Calculated results with some random noise added

At the approximate HSE06 level, C on O's site in m-HfO2 shows a thermodynamic charge transition level (+3/+1) from the valence band of 2.81 eV.